CsZnPuSe3 (Cmcm) by ML-HSE06 => estimated E_gap 2.1 eV